Estimates for ideal, clean interfaces

P-62m Pd2Si(0001) on Pbam Y4C5(010) was studied in ML-r²SCAN+rVV10, where its ideal work of separation (W_sep) equals 3 J m-2.
Pmmn Cu3Sn(100) on Fd-3m Ge(111) was studied in ML-r²SCAN+rVV10 (remark: this method failed a lab check: work of separation), where its ideal work of separation (W_sep) equals 1.7 J m-2.
a TbMg(111)/CaTi2O4(001) junction was studied in ML-r²SCAN+rVV10, where its ideal work of separation (W_sep) equals 2.18 J m-2.
a Pm(0001)/Ge(110) junction was studied in ML-r²SCAN+rVV10 (remark: this method failed a lab check: work of separation), where its ideal work of separation (W_sep) equals 2.64 J m-2.